Calculated results with some random noise added

[approximate HSE06] diamond-cubic Ge (Fd-3m), Ga on Ge's site next to a vacancy of Ge: E_bind for Fermi energy at the valence band edge (isolated defects minus complex) = 0.81 eV
[approximate HSE06] 4H-carborundum (P6₃mc), vacancy-O pair (VSi–OC) (remark: v_Si can rearrange into a lower defect): E_bind for O_C⁺¹ + V_Si⁻¹ → (O_C–V_Si)⁰ (isolated defects minus complex) = 4.72 eV
[approximate HSE06] InGaZnO₄ (indium gallium zinc oxide) (P2/m), H-vacancy pair (Hᵢ–V_In), an ordered alloy (remark: v_In–H_i(+2) can rearrange into a lower defect; the host may rearrange around v_In–H_i(+2); the host may rearrange around v_In(0)): E_bind for V_In⁰ + Hᵢ⁺¹ + h⁺ → (V_In–Hᵢ)⁺² (isolated defects minus complex) = 1.61 eV
[approximate HSE06] monoclinic HfO2 (P21/c), Ba on Hf's site next to N on O's site (remark: the host may rearrange around Ba_Hf(0)): E_bind for Ba_Hf⁰ + N_O⁺² → (Ba_Hf–N_O)⁺² (isolated defects minus complex) = 3.29 eV
[approximate HSE06] h-boron nitride, Mg-Be pair (MgB–BeB) (remark: Be_B–Mg_B(0) has rearranged away from the named sites): E_bind for Be_B⁻¹ + Mg_B⁺¹ → (Be_B–Mg_B)⁰ (isolated defects minus complex) = 1.64 eV
[approximate r²SCAN] Ag (metallic silver), Ag-vacancy-assisted migration of Ag-site Mn: Em (3D) = 0.81 eV
[approximate HSE06] C (Fd-3m), S on C's site next to interstitial H: E_bind for neutral pair from neutral constituents (isolated defects minus complex) = 3.06 eV
[approximate HSE06] zircon-type hafnium(IV) silicate, Y-F pair (YHf–FO) (remark: the host may rearrange around F_O–Y_Hf(-2)): trap level Et − Ev (−2/0) = 5.94 eV
[approximate r²SCAN] GaAs (F-43m), Al migration by the interstitial mechanism, zinc-blende, charge +3: Em (3D) = 0.6 eV
[approximate HSE06] GaN (gallium mononitride), H-Mg pair (Hᵢ–Mg_Ga): E_bind for Mg_Ga⁻¹ + Hᵢ⁺¹ → (Mg_Ga–Hᵢ)⁰ (isolated defects minus complex) = 0.88 eV
[approximate HSE06] sapphire (aluminium oxide), Ca-Ca pair (CaAl–CaAl) (remark: the host may rearrange around Ca_Al–Ca_Al(+2); the host may rearrange around Ca_Al–Ca_Al(+1)): trap level Et − Ev (+1/+2) = -0.14 eV
[approximate r²SCAN] rhombohedral yttrium oxide fluoride (R3̄m), Y-vacancy-assisted migration of Y-site Zr, charge state -2 (remark: In r2SCAN the search met a form with two or more host atoms on other elements' sites, 3.0 eV under the path's top): migration barrier within the (0 0 1) plane = 3.21 eV
[approximate r²SCAN] garnet Y₃Al₅O₁₂ (Ia3̄d), interstitial Ru diffusion, charge state +4, unpaired electrons: 2 (remark: In r2SCAN a form with the displaced host atom further from the guest, or the host further rearranged, lies up to 0.2 eV below the lowest compact form): Em (3D) = 1.92 eV
[approximate r²SCAN] MgO (magnesium monoxide), interstitial vanadium diffusion, charge state +3, unpaired electrons: 2 (remark: In r2SCAN a form with the displaced host atom further from the guest, or the host further rearranged, lies up to 0.7 eV below the lowest compact form): Em (3D) = 0.83 eV
[approximate HSE06] beta-Si3N4 (P63/m), C on N's site next to interstitial O: E_bind for C_N⁺¹ + Oᵢ⁰ → (C_N–Oᵢ)⁺¹ (isolated defects minus complex) = 1.8 eV
[approximate HSE06] rhombohedral lanthanum aluminum oxide (R3̄c), N-N pair (NO–NO) (remark: the host may rearrange around N_O(+2)): E_bind for N_O⁰ + N_O⁺² → (N_O–N_O)⁺² (isolated defects minus complex) = 3.58 eV
[approximate HSE06] quartz (silicon(IV) oxide) (P3₂21), Cu-C pair (Cuᵢ–C_Si) (remark: C_Si–Cu_i(-3) can rearrange into a lower defect; the host may rearrange around C_Si–Cu_i(-3); some electrons of C_Si–Cu_i(-3) may be the host's own; C_Si–Cu_i(-3) may not be converged; C_Si–Cu_i can rearrange into a lower defect; some electrons of C_Si(-2) may be the host's own; the host may rearrange around C_Si(-2); the host may rearrange around Cu_i(-1)): E_bind for C_Si⁻² + Cuᵢ⁻¹ → (C_Si–Cuᵢ)⁻³ (isolated defects minus complex) = 1.54 eV
[approximate HSE06] bixbyite indium sesquioxide (Ia3̄), Sn-N pair (SnIn–NO) (remark: N_O–Sn_In(+5) has rearranged away from the named sites; the host may rearrange around N_O–Sn_In(+5); N_O–Sn_In(+5) may not be converged; the host may rearrange around N_O–Sn_In(+3)): trap level Et − Ev (+3/+5) = 0.93 eV
[approximate HSE06] antiferrodistortive strontium titanium oxide, Na-Na pair (NaSr–NaSr) (remark: sensitive to the host's soft mode; the perfect host can distort, which the reference lacks; the host may rearrange around Na_Sr–Na_Sr(0)): E_bind for neutral pair from neutral constituents (isolated defects minus complex) = 0.81 eV
[approximate HSE06] 2H-tungsten(IV) sulfide (P6₃/mmc), Re-O pair (ReW–OS) (remark: the donor level of Re_W is probably too deep): E_bind for neutral pair from neutral constituents (isolated defects minus complex) = -0.19 eV
[approximate HSE06] beta-gallia, Zn-C pair (ZnGa–CO): E_bind for C_O⁺⁴ + Zn_Ga⁻¹ → (C_O–Zn_Ga)⁺³ (isolated defects minus complex) = 1.97 eV
[approximate r²SCAN] YF3 (Pnma), Sn migration by the interstitial mechanism, orthorhombic, charge 0: energy barrier for migration along [0 1 0] = 0.72 eV
[approximate HSE06] alpha-SnO (P4/nmm), Ga on Sn's site next to a vacancy of Sn: E_bind for Ga_Sn⁺¹ + V_Sn⁻² → (Ga_Sn–V_Sn)⁻¹ (isolated defects minus complex) = 1.45 eV
[approximate HSE06] monoclinic ZrO2 (P21/c), Mg on Zr's site next to a vacancy of O: trap depth Ec − Et (−2/−1) = 0.87 eV